{"compound": "Ca7H12Cl2", "space_group": "#174", "method": "ML-r2SCAN", "bulk elastic modulus [GPa]": 50}
{"compound": "largely disordered SrHf on HfO2", "method": "ML-r2SCAN", "remark": "a learned potential made the glass", "unrelaxed Wad [J m⁻²]": 3.4}
{"compound": "amorphous Se70Mg30 oxynitride with 29% N", "method": "an ML model of a learned potential", "mass per unit volume [g/cc]": 3.7}
{"compound": "Cu2TiSn", "space_group": "#225", "system": "(111) slab", "method": "ML-r2SCAN", "work function Φ [eV]": 4.7}
{"compound": "Sc2OSe2", "space_group": "Pnma", "method": "ML-r2SCAN", "remark": "without LO-TO splitting", "highest optical phonon frequency at Γ [1/cm]": 586}
{"compound": "LiMg2GaSe4", "space_group": "#146", "system": "Ga-site vacancy (VGa)", "method": "ML-HSE06", "remark": "further charges may be stable", "(+1/0) CTL above the VBM [eV]": 1.2}
{"compound": "film of P63/mmc K3Bi(10-10) on P6/mmm SrPd5(10-10)", "method": "ML-r2SCAN+rVV10", "remark": "this method failed a lab check", "separation work [J m⁻²]": 1.7}
{"compound": "Al0.125Ga0.875As0.375Sb0.625/GaAsSb (Sb content 68.75%) heterojunction, pseudomorphic on GaAs0.375Sb0.625(001)", "method": "ML-HSE06 + spin-orbit coupling", "remark": "this method failed a lab check", "VBO (Al0.125Ga0.875As0.375Sb0.625 − GaAs0.3125Sb0.6875) [eV]": -0.1}
{"compound": "NbCo2Ir", "space_group": "P4/mmm", "method": "ML-r2SCAN", "shear modulus [GPa]": 129}
{"compound": "Mo9Ge", "space_group": "P-3m1", "method": "ML-r2SCAN", "shear modulus [GPa]": 112}
{"compound": "Ag2BeSnSe4", "space_group": "I-4", "system": "Al on Sn's site", "method": "ML-HSE06", "remark": "further charges may be stable", "(0/-1) CTL above the VBM [eV]": 0.0}
{"compound": "SrMnGeO5", "space_group": "#12", "method": "ML-r2SCAN+U", "effective mass of electrons [mₑ]": 2.5}
{"compound": "Nb2VIr2", "space_group": "P63/mmc", "method": "ML-r2SCAN", "shear modulus [GPa]": 106}
{"compound": "amorphous Ge37Ga19Se30Te14", "method": "ML-HSE06", "remark": "a learned potential made the glass", "estimated band gap excluding tail states [eV]": 1.7}
{"compound": "Ho9CSb5O4", "space_group": "P4/n", "method": "ML-HSE06", "remark": "4f levels left out", "estimated band gap [eV]": 0.0}
{"compound": "InMoN", "space_group": "#63", "method": "ML-r2SCAN", "heat of formation [eV atom⁻¹]": -0.2}